Surrogate-model predictions

polar orthorhombic HfO2, Fe_Hf-Mn_Hf pair | ML-HSE06 (remark: shallow levels aren't counted) | transition level below conduction band (0/-1): 4.68 eV
wurtzite AlN, complex of As in place of one N atom and a Hf_Al substitution | ML-estimated HSE06 (remark: shallow levels aren't counted) | energy of the +1/0 transition below the conduction band bottom: 1.03 eV
zinc-blende SiC, Au on C's site next to Cl on C's site | ML-HSE06 (remark: shallow levels aren't counted) | charge transition level (+3/+2) below the conduction band minimum: 2.02 eV
monoclinic ZrO2, nearest-neighbor pair of interstitial hydrogen and substitutional sulfur on the oxygen sublattice | ML-HSE06 (remark: shallow levels aren't counted) | +1/-1 level below the conduction band minimum: 1.2 eV